Machine-learning estimates, not calculations

[ML-r²SCAN+rVV10] P6/mmm YGa2(0001) on Fd-3m C(111) (remark: this method failed a lab check: work of separation): work of interfacial separation = 4.64 J/m²
[ML-r²SCAN+rVV10] P63/mcm Zr5Al3C(0001) on C2/m As2Te3(001) (remark: this method failed a lab check: work of separation): work of interfacial separation = 2.88 J/m²
[ML-r²SCAN+rVV10] interface between Cu(111) and LaAlO3(10−14) (rhombohedral perovskite type) (remark: this method failed a lab check: a work of adhesion's change between two substrates): work of separation (WoS) = 1.06 J/m²
[ML-r²SCAN+rVV10] Pnma Ru2Si(010) on I-43m Pd16S7(110): work of interfacial separation = 3.14 J/m²
[ML-r²SCAN+rVV10] I4/mcm CuAl2(211) on Cmcm HfSi2(010): work of interfacial separation = 3.23 J/m²
[ML-r²SCAN+rVV10] P-3m1 Zr5Te6(11-20) on I4/m Nb5Se4(100): work of interfacial separation = 0.8 J/m²
[ML-r²SCAN+rVV10] P6_3/mmc Hf(10-10)/I-42d CuGaTe2(103) junction (remark: this method failed a lab check: work of separation): work of interfacial separation = 2.44 J/m²
[ML-r²SCAN+rVV10] P6_3/mmc Hf3Al3C5(0001)/Fddd Ag2SO4(001) junction (remark: this method failed a lab check: work of separation): work of interfacial separation = 2.64 J/m²
[ML-r²SCAN+rVV10] P6_3/mcm Ta5N6(0001)/Pm-3m YbIn(111) junction: work of interfacial separation = 2.8 J/m²
[ML-r²SCAN+rVV10] I4/mmm Ba2PbO4(112)/Cmce LaOS(110) junction: work of interfacial separation = 1.77 J/m²
[ML-r²SCAN+rVV10] Pm-3m NdCd(110)/Pnma SrRuO3(100) junction: work of interfacial separation = 3.56 J/m²
[ML-r²SCAN+rVV10] Zn(0001) on Sr-ended SrSnO3(010) (orthorhombic perovskite structure) (remark: this method failed a lab check: a work of adhesion's change between two substrates): work of separation (WoS) = 0.91 J/m²
[ML-r²SCAN+rVV10] Fm-3m Cu(110)/P-31m Ta2N(0001) junction: work of interfacial separation = 4.43 J/m²
[ML-r²SCAN+rVV10] In(101) on NiSi2(111) (fluorite structure) (remark: this method has passed no lab check, and failed one on pairs that react): work of separation (WoS) = 1.39 J/m²
[ML-r²SCAN+rVV10] Fm-3m Xe(110)/I-42d CdGeAs2(100) junction: work of interfacial separation = 0.16 J/m²
[ML-r²SCAN+rVV10] Cr(110) on SiO2(100) (rutile structure) (remark: this method failed a lab check: a work of adhesion's change between two substrates): work of separation (WoS) = 1.06 J/m²
[ML-r²SCAN+rVV10] Ibam Ti6Ge5(010)/Im-3m K(100) junction: work of interfacial separation = 1 J/m²
[ML-r²SCAN+rVV10] Fm-3m Co(110)/Cmcm BaPd(010) junction: work of interfacial separation = 1.7 J/m²
[ML-r²SCAN+rVV10] P-3m1 Ti2O(0001)/P6_3/mmc Co(0001) junction: work of interfacial separation = 5.46 J/m²
[ML-r²SCAN+rVV10] Fm-3m ScS(100) on Fd-3m C(111) (remark: this method failed a lab check: work of separation): work of interfacial separation = 3.74 J/m²
[ML-r²SCAN+rVV10] P-3m1 PtTe2(0001) on Pm-3m TmTl(110): work of interfacial separation = 1.42 J/m²
[ML-r²SCAN+rVV10] P4_12_12 Ti5Si4(001)/I4/mcm Hf2Si(001) junction: work of interfacial separation = 4.02 J/m²
[ML-r²SCAN+rVV10] Ibam V6Si5(011) on R3c Ag3AsSe3(11-20) (remark: this method failed a lab check: work of separation): work of interfacial separation = 2.23 J/m²
[ML-r²SCAN+rVV10] Fd-3m ScNi2(100)/R-3c Al2O3(11-23) junction (remark: this method failed a lab check: work of separation): work of interfacial separation = 2.7 J/m²
[ML-r²SCAN+rVV10] Pmc2_1 InGaN2(100) [wurtzite (11-20)]/Fddd Ag2SeO4(001) junction: work of interfacial separation = 1.13 J/m²
[ML-r²SCAN+rVV10] P4/mbm Ta3B2(111)/R-3m RbSmO2(10-11) junction (remark: this method failed a lab check: work of separation): work of interfacial separation = 1.78 J/m²
[ML-r²SCAN+rVV10] C2/m CuAl(10-1)/Fm-3m Ir2P(100) junction: work of interfacial separation = 5.3 J/m²
[ML-r²SCAN+rVV10] P4_2/mnm TiO2(110)/Imma Zn2SnO4(100) [spinel (110)] junction: work of interfacial separation = 1.46 J/m²
[ML-r²SCAN+rVV10] I4/mcm Mo5Ge3(101) on Pm-3m HfIr3(111): work of interfacial separation = 4.7 J/m²
[ML-r²SCAN+rVV10] Pm-3m Cu3Au(110) on Pnnm RuP2(010) (remark: this method failed a lab check: work of separation): work of interfacial separation = 2.37 J/m²
[ML-r²SCAN+rVV10] I-4 ZnGa2Te4(100)/P6_3mc InN(11-20) junction: work of interfacial separation = 0.54 J/m²
[ML-r²SCAN+rVV10] Ibam Ba2ZnAs2(110)/P-3m1 CaMg2Sb2(0001) junction: work of interfacial separation = 0.78 J/m²